Formula & Space group & Functional & Width of the hyperbolic region [eV] \\
\hline
PdInZn6 & P1 & ML-r2SCAN & 0.000 \\
thulium nickel germanide (TmNi2Ge2) & I4/mmm & ML-r2SCAN & 0.000 \\
YTa3Ag intermetallic & P-6m2 & ML-r2SCAN & 0.000 \\
zinc palladium boride (ZnPd3B) & P4mm & ML-r2SCAN & 0.000 \\
Y3Mg4Bi10As2 & I-4m2 & ML-r2SCAN+rVV10 & 0.059 \\
NdCu9Al2 intermetallic & I41/amd & ML-r2SCAN & 0.000 \\
strontium cobalt iridium silicide (Sr2CoIrSi2) & P-4m2 & ML-r2SCAN+rVV10 & 0.000 \\
SiRhNi & Pnma & ML-r2SCAN & 0.000 \\
thorium magnesium silicide (ThMg4Si2) & P42/mnm & ML-r2SCAN & 0.000 \\
Pd9AuTe2 & Cmcm & ML-r2SCAN & 0.000 \\
zirconium rhodium germanide (Zr2Rh5Ge) & Pbam & ML-r2SCAN & 0.000 \\
La2SrAg4Ga3 intermetallic & P-4m2 & ML-r2SCAN & 0.000 \\
Co9Si2GePd4Rh2 & C2/m & ML-r2SCAN & 0.000 \\
Y4RuIr intermetallic & C2/c & ML-r2SCAN & 0.000 \\
V3SiCl & Cmcm & ML-r2SCAN & 0.000 \\
Mg2TaPd & P4/mmm & ML-r2SCAN & 0.000 \\